Estimated by a model fitted to DFT

At the ML-r²SCAN+rVV10 level, Co(0001)/B-terminated aluminium diboride-type AlB$_{2}$(0001) (remark: this method has passed no lab check, and failed one on pairs that react) shows a work of separation of 4.15 J/m².

At the ML-r²SCAN+rVV10 level, the orthorhombic LaAsTe(101)/hexagonal BN(0001) interface shows a work of separation of 0.27 J/m².

At the ML-r²SCAN+rVV10 level, the orthorhombic ScSi(111)/orthorhombic Sr$_{2}$Sn(100) interface (remark: this method failed a lab check: work of separation) shows a work of separation of 1.03 J/m².

According to ML-r²SCAN+rVV10, the orthorhombic HfSi(001)/cubic PbSe(111) interface (remark: this method failed a lab check: work of separation) has a work of separation of 0.96 J/m².